Compound  Symmetry  Case  Method  Result
Eu<sub>3</sub>Si<sub>5</sub>(10-10) surface  P-62m  -  ML-BEEF-vdW, on RPBE's structures  H adsorption energy (BEEF-vdW) -0.39 eV
Mg<sub>3</sub>Ru<sub>2</sub>(310) surface  P4<sub>1</sub>32  -  ML-RPBE  RPBE adsorption energy of N -0.86 eV
Nb<sub>3</sub>Sb(111) surface  Pm-3n  -  an ML model of the study of adsorption in HSE06+D4 (starting from r2SCAN+rVV10's structures)  CO adsorption energy (HSE06+D4) -3.00 eV
Sr<sub>2</sub>MnAs<sub>2</sub>(010) surface  Cmc2<sub>1</sub>  -  an ML model of the study of adsorption in HSE06+D4 (starting from r2SCAN's structures)  adsorption energy of oxygen from HSE06 with the D4 dispersion correction -0.34 eV
Mo<sub>5</sub>N<sub>4</sub>(40-1) surface  Cm  -  ML-r2SCAN meta-GGA  Cl adsorption energy (r2SCAN) -2.20 eV
NiGe2O5  P21/c  (011) surface  an ML model of the study of adsorption in HSE06+D4 (starting from r2SCAN+rVV10's structures)  CO adsorption energy (HSE06+D4) -0.70 eV
Sc<sub>3</sub>SbTe<sub>3</sub>(001) surface  P2<sub>1</sub>/m  -  ML-RPBE  E<sub>ads</sub> of OH (RPBE) -0.26 eV
Zr<sub>3</sub>Pt<sub>4</sub>(001) surface  I4/mmm  -  ML-RPBE  E<sub>ads</sub> of OH (RPBE) -0.33 eV
Ta<sub>4</sub>BeB<sub>3</sub>(111) surface  Amm2  -  an ML model of the study of adsorption in HSE06+D4 (starting from r2SCAN's structures)  adsorption energy of sulfur from HSE06 with the D4 dispersion correction -3.28 eV
AcEr3Mn3CuBi3  Pnma  (210) surface  ML-RPBE  RPBE adsorption energy of H -0.63 eV
Pa<sub>6</sub>GaSi(110) surface  Fm-3m  -  ML-RPBE  RPBE adsorption energy of C 0.81 eV
Cu<sub>3</sub>VSe<sub>4</sub>(011) surface  Pmn2<sub>1</sub>  -  an ML model of the study of adsorption in HSE06+D4 (starting from r2SCAN's structures)  adsorption energy of hydrogen from HSE06 with the D4 dispersion correction 0.30 eV
CuMo<sub>6</sub>Te<sub>8</sub>(3-1-21) surface  R-3  -  an ML model of the study of adsorption in HSE06+D4 (starting from r2SCAN's structures)  adsorption energy of hydrogen from HSE06 with the D4 dispersion correction 0.05 eV
CrFeB<sub>8</sub>(110) surface  Pmn2<sub>1</sub>  -  ML-RPBE  RPBE adsorption energy of S -1.35 eV
HoTmCu<sub>4</sub>P<sub>4</sub>(011) surface  Imm2  -  ML-RPBE  RPBE adsorption energy of O -0.32 eV
Mg<sub>2</sub>Ir<sub>5</sub>AlSi<sub>2</sub>(110) surface  P4/mbm  -  an ML model of the study of adsorption in HSE06 (starting from r2SCAN's structures)  DFT-HSE06 adsorption energy of atomic hydrogen -0.92 eV
Sr<sub>2</sub>MgN<sub>2</sub>(110) surface  I4/mmm  -  ML-RPBE  RPBE adsorption energy of H -0.82 eV
ZrPt2Si  Cmcm  (130) surface  an ML model of the study of adsorption in HSE06 (starting from r2SCAN's structures)  DFT-HSE06 adsorption energy of atomic hydrogen -0.69 eV
LaTa2Ru3  P4/mmm  (210) surface  ML-RPBE  E<sub>ads</sub> of OH (RPBE) -1.68 eV
SrBa<sub>3</sub>O<sub>4</sub>(11-20) surface  R-3m  -  ML-RPBE  RPBE adsorption energy of N 1.98 eV
Sm7Mo7O30  R-3  (0001) surface  an ML model of the study of adsorption in HSE06+D4 (starting from r2SCAN+rVV10's structures)  adsorption energy of oxygen from HSE06 with the D4 dispersion correction 1.59 eV
ThZn<sub>2</sub>Ge<sub>2</sub>(103) surface  I4/mmm  -  ML-r2SCAN meta-GGA  C adsorption energy (r2SCAN) 3.15 eV
MgPd<sub>5</sub>Se(001) surface  P4/mmm  -  ML-r2SCAN meta-GGA  r²SCAN adsorption energy of CO -1.89 eV
M-YbTaO<sub>4</sub>(010) surface  -  -  an ML model of the study of adsorption in HSE06+D4 (starting from r2SCAN's structures)  H<sub>2</sub>O adsorption energy (HSE06+D4) -1.04 eV